Rough figures, taken from calculations and perturbed at random.

For the electron barrier from LaAl0.5Lu0.5O3 into KTa0.75Nb0.25O3 for the LaAlxLu1−xO3 (x = 0.5)/KTaxNb1−xO3 (x = 0.75) heterojunction on a (001) KTa0.75Nb0.25O3 substrate (remark: this method failed a lab check: barrier for electrons), the approximate dielectric-dependent hybrid with spin–orbit coupling value is about -3.20 eV.
Here the metastable (3-/4-) CTL below the CBM for C_Si–C_Si in beta-trisilicon tetranitride (remark: C_Si–C_Si(-4) may not be converged) is given by approximate DFT-HSE06 as 1.72 eV.
For reference, the approximate DFT-HSE06 metastable (2+/+) CTL above the VBM for La_Zr–H_i in zirconium orthosilicate (I41/amd) is about 0.21 eV.
The approximate DFT-HSE06 functional places the metastable (+/0) CTL below the CBM for C_As–C_As in CuAu-I ordered In0.5Ga0.5As (P-4m2, ordered alloy phase) (remark: the host may rearrange around C_As–C_As(0)) at about 0.43 eV.
With exchange and correlation described by approximate DFT-HSE06, the E_bind (energy released on pairing) for C_O⁰ + Si_Ga⁺ → (C_O–Si_Ga)⁺ for C_O–Si_Ga in monoclinic gallia is about -0.44 eV.
